Surrogate-model predictions for real and hypothetical materials

We ran ML-r2SCAN+rVV10 on the (101) surface plane of Ag2CdSiSe4 [I-4] and found that its γ_surf is 0.42 J m-2.

We ran ML-r²SCAN on the (100) surface plane of Sc3BO6 [Pnma] and found that its γ_surf is 1.44 J m-2.

We ran ML-r2SCAN+rVV10 on the (211) surface plane of K2PtSiTe4 [I4/mcm] and found that its γ_surf is 0.34 J m-2.

When the (001) surface plane of V2W15In2 [P4/mmm] is calculated with ML-r²SCAN, the γ_surf is 0.63 J m-2.